{"formula": "Cs4K5Rb6In5Cl20", "sg": "C2/m", "xc": "ML-r2SCAN+rVV10", "effective mass of holes [m_0]": 8.0}
{"formula": "Rb10P24Pd5Se4S2", "sg": "P1, No. 1", "xc": "ML-r2SCAN+rVV10", "formation energy [eV/atom]": -0.59}
{"formula": "silver ruthenium bromide (Ag2RuBr6)", "sg": "P-1, No. 2", "xc": "ML-r2SCAN+rVV10", "predicted band-gap energy [eV]": 0.20}
{"formula": "Sr2Ca4Mg3O9", "sg": "P2", "xc": "ML-DFT (r2SCAN)", "bulk modulus B [GPa]": 115}
{"formula": "interface of In0.25Al0.5625Ga0.1875As with In0.125Al0.4375Ga0.4375As, coherently strained to (001)-oriented InP", "xc": "ML-HSE06 + SOC", "remark": "this method failed a lab check", "valence-band offset (first layer minus the second layer) [eV]": -0.12}
{"formula": "potassium lead zinc oxide (K2PbZnO4)", "sg": "Pc, No. 7", "case": "(10-1) surface, from the bulk band edges", "xc": "ML-DFT (r2SCAN)", "VBM depth below vacuum [eV]": 4.78}
{"formula": "Pm-3m ScF3(110)/Fm-3m CeO2(111) junction", "xc": "ML-r2SCAN+rVV10", "remark": "this method failed a lab check", "work of separation (WoS) [J m⁻²]": 1.50}
{"formula": "AlTe (aluminum monotelluride)", "sg": "R-3m, No. 166", "xc": "an ML model of a calculation of effective masses (r2SCAN on HSE06+D3's structure, without spin-orbit coupling)", "average hole effective mass [m_0]": 0.35}
{"formula": "lithium rubidium iodide (LiRb5I6)", "sg": "P3m1, No. 156", "xc": "ML-r2SCAN+rVV10", "formation energy [eV/atom]": -1.63}
{"formula": "yttrium iridium silicide (YIrSi)", "sg": "Pnma, No. 62", "case": "(101) surface", "xc": "ML-RPBE", "RPBE adsorption energy of N [eV]": -0.51}
{"formula": "rubidium thallium lanthanum bromide (Rb2TlLaBr6)", "sg": "Fm-3m, No. 225", "xc": "ML-r2SCAN+rVV10", "predicted band-gap energy [eV]": 3.78}
{"formula": "C8H18Cu2I2N2", "sg": "P1", "case": "(1-11) surface, from the bulk band edges", "xc": "ML-DFT (r2SCAN)", "VBM depth below vacuum [eV]": 4.60}
{"formula": "AgHg2GaS4", "sg": "I-42m", "case": "Mg on Hg's site, in the growth that favours it most", "xc": "ML-r2SCAN with HSE06 band edges", "remark": "further charges may be stable", "formation energy with the Fermi level at midgap [eV]": -0.01}
{"formula": "Re3OsN", "sg": "P63mc", "case": "(10-10) surface", "xc": "ML-DFT (r2SCAN)", "specific surface energy [J m⁻²]": 3.09}
{"formula": "Si0.21875Ge0.65625Sn0.125/In0.9375Al0.0625P on GaAs(001)", "xc": "ML-HSE06 + SOC", "remark": "this method failed a lab check", "valence-band offset (first layer minus the second layer) [eV]": 0.94}
{"formula": "Al10CuNi9S4", "sg": "P1", "xc": "ML-DFT (r2SCAN)", "shear modulus [GPa]": 52}
{"formula": "amorphous SiO2/HfO2 with an oxide layer of 75% Ti and 25% Dy", "xc": "ML-DFT (r2SCAN)", "remark": "a learned potential made the glass; this method failed a lab check; the HfO2 is largely crystalline", "V_t shift [V]": -0.125}
{"formula": "melt-quenched amorphous (SiO2)0.575(B2O3)0.105(TiO2)0.199(GeO2)0.122", "xc": "ML-r2SCAN+rVV10", "remark": "a learned potential made the glass", "formation energy per atom (E_form) [eV/atom]": -2.80}
{"formula": "Pbam Ti9Se2(010)/P4mm BaTiO3(100) junction", "xc": "ML-r2SCAN+rVV10", "remark": "this method failed a lab check", "work of separation (WoS) [J m⁻²]": 2.08}
{"formula": "SrWON2", "sg": "Pca2_1, No. 29", "case": "at 300 K", "xc": "ML-DFT (r2SCAN)", "lattice thermal conductivity κ_l in the absence of isotopic disorder [W/m·K]": 5.2}
{"formula": "yttrium vanadium oxide (YV3O9)", "sg": "P2_1/m, No. 11", "case": "O vacancy (Vac_O), in the growth that favours it most", "xc": "ML-r2SCAN with HSE06 band edges", "remark": "further charges may be stable", "formation energy with the Fermi level at midgap [eV]": 1.11}
{"formula": "Bi3Ni gate on a-Al2O3", "xc": "ML-DFT (r2SCAN)", "remark": "a learned potential made the glass", "work of separation W_sep without relaxation [J m⁻²]": 0.16}
{"formula": "Fm-3m Al(100)/Pnnm RuSb2(101) junction", "xc": "ML-r2SCAN+rVV10", "remark": "this method failed a lab check", "work of separation (WoS) [J m⁻²]": 2.12}
{"formula": "RhTe6I3", "sg": "R-3c, No. 167", "xc": "ML-r2SCAN+rVV10", "effective mass of holes [m_0]": 0.82}